Estimates, from a fitted model

For each compound: ML-estimated bulk modulus [GPa]; ML-estimated volume per atom [Å³/atom]
Os₁₁Si₈ = 286 13.54
ZnAsO4 = 63 13.24
LaSc₆Ge₆ = 90 20.4
Rb₂Ba(SiO₃)₂ = 51 16.97
B0.92C0.08N0.67 = 182 8.35
Pt₂N = 262 12.97
Ni₃Se₂S₅W₂ = 70 17.03
PrH₁.₄₂₅F₀.₄₇₅ = 67 14.56
Ni(ClO3)2 = 28.1 13.40
Nd₃In₅O₁₂ = 158 13.95
Pr2Ti2S7 = 76 20.8
Zn₇B₄O₁₃ = 90 11.17
Co(SO₃)₂ (Cmcm, #63) = 33.9 13.02
BaBiBrO₂ = 40.0 22.8
TaNbFe₂O₈ (P4₂/mnm, #136) = 206 11.10
Hf₆V₇Al₅ = 130 17.14